Machine-learning estimates, not calculations

film of LaMg2 (100) on AlB2 (10-11) by ML-r2SCAN+rVV10 → work of separation W_sep 2.32 J/m^2